Rough figures, taken from calculations and perturbed at random

According to approximate HSE06, In on Hf's site next to interstitial F in monoclinic HfO2 (remark: In_Hf–F_i(0) can rearrange into a lower defect; the host may rearrange around In_Hf–F_i(0); In_Hf–F_i can rearrange into a lower defect) has a distance of the 0/-2 level below the conduction band of 3.34 eV.